orthorhombic Ba2ZnP2 (space group Cmc2_1) | ML-r2SCAN shifted to the HSE06 gap | refractive index at a wavelength of 589 nm: 3.5